Values estimated by a neural network for possibly hypothetical materials (not simulated directly):

Within ML-HSE06 + spin-orbit coupling, the ZnS0.25Se0.75/In0.25Al0.5Ga0.25P interface, strained to Al0.125Ga0.875P (001) (remark: this method failed a lab check) is found to have a valence-band edge of the first layer above that of the second layer of -0.3 eV.